Surrogate-model predictions

ML-predicted hybrid DFT (HSE06) run on zinc-blende GaSb, (Ti_Ga–O_Sb) defect complex (remark: shallow levels aren't counted) finished: charge-state transition level (0/2+) referenced to the VBM = 0.06 eV
ML-predicted hybrid DFT (HSE06) run on cubic InP (F-43m), (Si_P–Na_In) defect complex finished: binding energy for Na_In^2- + Si_P^- → (Na_In-Si_P)^3- (positive means attraction) = -0.88 eV
surrogate hybrid DFT (HSE06) run on hexagonal BN, (F_i–Si_B) defect complex finished: binding energy for Si_B^+ + F_i^- → (Si_B-F_i)^0 (positive means attraction) = 2.04 eV
surrogate hybrid DFT (HSE06) run on diamond cubic Si (Fd-3m), interstitial Li next to interstitial Mn finished: binding energy for Li_i^+ + Mn_i^0 + e⁻ → (Li_i-Mn_i)^0 (positive means attraction) = 0.49 eV
ML-hybrid DFT (HSE06) run on C (Fd-3m), (H_i–F_i) defect complex (remark: shallow levels aren't counted) finished: charge-state transition level (2-/-) referenced to the VBM = 5.04 eV
ML-estimated hybrid DFT (HSE06) run on sapphire (Al2O3), (Te_O–Hf_Al) defect complex finished: binding energy for Hf_Al^+ + Te_O^+ → (Hf_Al-Te_O)^2+ (positive means attraction) = 0.06 eV
estimated hybrid DFT (HSE06) run on wurtzite BeO, diffusion of Be-site Zr via Be vacancies, 2- charge state finished: migration barrier = 2.44 eV
estimated hybrid DFT (HSE06) run on wurtzite GaN (P63mc), F on N's site next to S on N's site finished: binding energy for n-type limit, EF = Ec (positive means attraction) = 0.69 eV
surrogate hybrid DFT (HSE06) run on CuAu-I ordered As2GaIn (P-4m2), (Si_Ga–Al_Ga) defect complex, ordered alloy phase finished: binding energy for Al_Ga^0 + Si_Ga^+ → (Al_Ga-Si_Ga)^+ (positive means attraction) = -0.03 eV
surrogate hybrid DFT (HSE06) run on sinoite (N2OSi2), (Na_i–v_Si) defect complex finished: binding energy for v_Si^- + Na_i^+ → (v_Si-Na_i)^0 (positive means attraction) = 2.63 eV
surrogate hybrid DFT (HSE06) run on hexagonal GeO2, (Zn_Ge–Ca_Ge) defect complex (remark: shallow levels aren't counted) finished: charge-state transition level (+/2+) referenced to the VBM = 0.64 eV
ML-estimated hybrid DFT (HSE06) run on 2H-MoS2 (P63/mmc), Sc on Mo's site next to Ta on Mo's site finished: binding energy for n-type limit, EF = Ec (positive means attraction) = -0.93 eV
surrogate DFT (r2SCAN) run on rhombohedral FOY, diffusion of Y-site C via Y vacancies, 2- charge state finished: migration barrier = 2.92 eV
estimated hybrid DFT (HSE06) run on 4H-CSi, (Si_i–Ge_Si) defect complex finished: binding energy for Ge_Si^0 + Si_i^2- → (Ge_Si-Si_i)^2- (positive means attraction) = -0.16 eV
ML-estimated hybrid DFT (HSE06) run on HfO4Zr (Pc), (C_O–Ba_Zr) defect complex, ordered alloy phase finished: binding energy for Ba_Zr^2- + C_O^2- → (Ba_Zr-C_O)^4- (positive means attraction) = -1.24 eV
ML-hybrid DFT (HSE06) run on monoclinic HfO2 (P2_1/c), (Lu_Hf–Li_Hf) defect complex (remark: shallow levels aren't counted) finished: charge-state transition level (2-/-) referenced to the VBM = 1.42 eV